ML-r2SCAN+rVV10 gives Pt2Si3(0001) [P6_3/mmc]/Ta2GaC(0001) [P6_3/mmc] (remark: this method failed a lab check) a work of separation of 4.2 J/m².
ML-r2SCAN+rVV10 gives W5Si3(100) [I4/mcm]/HfZrO4(101) [P-1] [baddeleyite (-101)] (remark: this method failed a lab check) a work of separation of 1.7 J/m².